Learned estimates of DFT results for known or invented materials

Formula & Symmetry & Method & Result \\
\hline
Mo2C & Pbcn & ML-r²SCAN & direction-averaged coefficient of linear thermal expansion (CLTE) at 300 K 5.3 ×10⁻⁶ K⁻¹ \\
ordered Na1.75Li0.25ZrO3 & No. 4 & ML-r²SCAN, quasi-harmonic to first order & average linear CTE at 300 K (r2SCAN) 15.9 ×10⁻⁶ K⁻¹ \\
ordered Rb1.5K0.5LiScF6 & No. 14 & ML-r²SCAN, quasi-harmonic to first order & average linear CTE at 300 K (r2SCAN) 28.6 ×10⁻⁶ K⁻¹ \\
MgBeSn2As4 & No. 82 & ML-r²SCAN+rVV10 & direction-averaged coefficient of linear thermal expansion (CLTE) at 300 K 5.6 ×10⁻⁶ K⁻¹ \\
InSbTe2S2 & No. 126 & ML-r²SCAN, quasi-harmonic to first order & average linear CTE at 300 K (r2SCAN) 17.7 ×10⁻⁶ K⁻¹ \\
GaAl2As3 & No. 9 & ML-r²SCAN, quasi-harmonic to first order & average linear CTE at 300 K (r2SCAN) 5.0 ×10⁻⁶ K⁻¹ \\
Y2BeAlBO7 & No. 4 & ML-r²SCAN, quasi-harmonic to first order & average linear CTE at 300 K (r2SCAN) 6.5 ×10⁻⁶ K⁻¹ \\
MgCu5Zn2 & No. 71 & ML-r²SCAN, quasi-harmonic to first order & average linear CTE at 300 K (r2SCAN) 17.8 ×10⁻⁶ K⁻¹ \\
Ag6AsPSe8 & Cmm2 & ML-r²SCAN & direction-averaged coefficient of linear thermal expansion (CLTE) at 300 K 13.2 ×10⁻⁶ K⁻¹ \\
Ga10Ge4Bi3SbMo6 & No. 10 & ML-r²SCAN, quasi-harmonic to first order & average linear CTE at 300 K (r2SCAN) 9.6 ×10⁻⁶ K⁻¹ \\
FeMnB2 & F4132 & ML-r²SCAN, quasi-harmonic to first order & average linear CTE at 300 K (r2SCAN) 7.3 ×10⁻⁶ K⁻¹ \\
ZrTi2Ga4 & No. 139 & ML-r²SCAN, quasi-harmonic to first order & average linear CTE at 300 K (r2SCAN) 11.1 ×10⁻⁶ K⁻¹ \\
Er2MoO5 & No. 12 & ML-r²SCAN & direction-averaged coefficient of linear thermal expansion (CLTE) at 300 K 6.4 ×10⁻⁶ K⁻¹ \\
Ti10CrGa2MoIr & No. 42 & ML-r²SCAN, quasi-harmonic to first order & average linear CTE at 300 K (r2SCAN) 8.7 ×10⁻⁶ K⁻¹ \\
Li3Ga4Cu9Si4Pd2 & No. 218 & ML-r²SCAN, quasi-harmonic to first order & average linear CTE at 300 K (r2SCAN) 17.4 ×10⁻⁶ K⁻¹ \\
Sc5Si3 & No. 193 & ML-r²SCAN & direction-averaged coefficient of linear thermal expansion (CLTE) at 300 K 9.7 ×10⁻⁶ K⁻¹ \\
Nb2Co3BN2 & No. 13 & ML-r²SCAN, quasi-harmonic to first order & average linear CTE at 300 K (r2SCAN) 7.0 ×10⁻⁶ K⁻¹ \\
TiNbC & P3m1 & ML-r²SCAN & direction-averaged coefficient of linear thermal expansion (CLTE) at 300 K 5.3 ×10⁻⁶ K⁻¹ \\
AlVSi2W & No. 8 & ML-r²SCAN, quasi-harmonic to first order & average linear CTE at 300 K (r2SCAN) 7.5 ×10⁻⁶ K⁻¹ \\
Al2GeO5 & No. 62 & ML-r²SCAN, quasi-harmonic to first order & average linear CTE at 300 K (r2SCAN) 3.4 ×10⁻⁶ K⁻¹ \\
Y2MnBBi & Cmcm & ML-r²SCAN & direction-averaged coefficient of linear thermal expansion (CLTE) at 300 K 11.5 ×10⁻⁶ K⁻¹ \\
Rh2Ag6Zn3Si2 & No. 217 & ML-r²SCAN, quasi-harmonic to first order & average linear CTE at 300 K (r2SCAN) 16.7 ×10⁻⁶ K⁻¹ \\
Nb3TeS3 & No. 176 & ML-r²SCAN+rVV10, quasi-harmonic to first order & average linear CTE at 300 K (r2SCAN) 8.6 ×10⁻⁶ K⁻¹ \\
SnFe7 & No. 225 & ML-r²SCAN, quasi-harmonic to first order & average linear CTE at 300 K (r2SCAN) 13.1 ×10⁻⁶ K⁻¹ \\